Machine-learning estimates, not calculations

Crystal & Symmetry & System & Functional & Result \\
\hline
β-Ga2O3 & - & Cu on Ga's site next to Li on Ga's site & ML-estimated HSE06 & binding energy (positive if they attract) (Fermi level at the host's own trapped hole's level) 0.7 eV \\
polar orthorhombic HfO2 & - & Re on Hf's site next to interstitial C & ML-estimated HSE06 & neutral binding energy 1.67 eV \\
bixbyite In2O3 & - & first-neighbour pair formed by the Te_O substitutional defect and the C_O substitutional defect & ML-predicted HSE06 & binding energy of the pair in charge state +2 0.9 eV \\
tetragonal SrTiO3 & - & Si_O-Zr_Sr complex & surrogate HSE06 & neutral binding energy 1.95 eV \\
cubic BAs & F-43m & Br on As's site next to a vacancy of B & surrogate HSE06 & neutral complex dissociation energy 3.55 eV \\
low quartz (SiO2) & - & substitutional Be on the Si sublattice next to substitutional K on the Si sublattice & ML-predicted HSE06 & binding energy (positive if they attract) (between neutral defects) 3.91 eV \\
wurtzite GaN & P63mc & complex of B at a site normally held by Ga and the Hf_Ga substitutional defect at nearest-neighbour separation & surrogate HSE06 & binding energy (Fermi level at mid-gap) 0.16 eV \\
diamond cubic silicon & - & complex formed by the vanadium interstitial and the vanadium interstitial & ML-HSE06 & binding energy (positive if they attract) (Fermi level at the valence band's top) -0.17 eV \\
HfSiO4 & I41/amd & Be replacing a Hf atom next to N substituting for O & ML-HSE06 & binding energy of the neutral pair 3.23 eV \\
bixbyite Y2O3 & - & Hf_Y-N_i complex & ML-estimated HSE06 & stabilization energy of the pair in Hf_Y(+1) + N_i(0) → Hf_Y–N_i(+1) 0.29 eV \\
anatase TiO2 & - & Fe_Ti-Ta_Ti pair & ML-estimated HSE06 & pair binding energy (Fe_Ti(0) + Ta_Ti(+1) → Fe_Ti–Ta_Ti(+1)) 0.09 eV \\
rhombohedral LaAlO3 & - & N_O-Zr_Al pair & estimated HSE06 & binding energy (positive if they attract) (N_O(+4) + Zr_Al(+1) → N_O–Zr_Al(+5)) -0.66 eV \\
wurtzite AlN & - & Ca on Al's site next to Cl on N's site & ML-HSE06 & binding energy (positive if they attract) (Ca_Al(0) + Cl_N(+2) → Ca_Al–Cl_N(+2)) 0.64 eV \\
germanium & - & nearest-neighbor pair of interstitial Cr and Ga substituting for Ge & surrogate HSE06 & pair binding energy (Ga_Ge(-1) + Cr_i(+2) → Ga_Ge–Cr_i(+1)) 0.81 eV \\
zinc-blende AlAs & - & sodium atom occupying an aluminum site paired with sulfur substituting for arsenic & ML-estimated HSE06 & complex binding energy for total charge +1 0.8 eV \\
4H-SiC & P63mc & nearest-neighbour configuration of substitutional Mo on the Si site and one Si atom in place of a host C atom & estimated HSE06 & binding energy (positive if they attract) (Mo_Si(+2) + Si_C(+1) → Mo_Si–Si_C(+3)) 0.89 eV \\
monoclinic ZrO2 & P21/c & single Te atom replacing O as a nearest neighbour of a single O vacancy & ML-HSE06 & energy released by the reaction Te_O(+6) + v_O(+2) → Te_O–v_O(+8) -1.09 eV \\
wurtzite ZnO & P63mc & Al on Zn's site next to N on O's site & ML-predicted HSE06 & association energy for Al_Zn(+1) + N_O(0) → Al_Zn–N_O(+1) 0.03 eV \\
In0.5Ga0.5As, with In and Ga in alternate (001) planes (the real alloy is mostly random) & - & La on Ga's site next to a vacancy of Ga & ML-estimated HSE06 & neutral-state association energy 0.55 eV \\
quartz-type GeO2 & - & Cl_O-Y_Ge pair & surrogate HSE06 & binding energy (positive if they attract) (Cl_O(+1) + Y_Ge(+1) → Cl_O–Y_Ge(+2)) 0.68 eV \\
HfZrO4 & Pc & one F atom in an interstitial position in the first coordination shell of F at an interstitial site, an ordered alloy & ML-predicted HSE06 & binding energy of the complex formed via F_i(0) + F_i(0) → F_i–F_i(0) 1.13 eV \\
β-Si3N4 & - & nearest-neighbor pair of substitutional Zr on the Si sublattice and a Ge_Si substitution & ML-estimated HSE06 & binding energy (positive if they attract) (Fermi level at the valence band's top) -0.05 eV \\
orthorhombic Si2N2O & - & complex of the N vacancy and a Li atom at an interstitial site & estimated HSE06 & complex binding energy with E_F at the conduction band's bottom 1.09 eV \\
fluorite CaF2 & - & nearest-neighbour pair of a single Cl atom replacing F and one P atom in place of a host Ca atom & ML-HSE06 & fixed-charge binding energy for Cl_F(0) + P_Ca(+3) → Cl_F–P_Ca(+3) 1.67 eV \\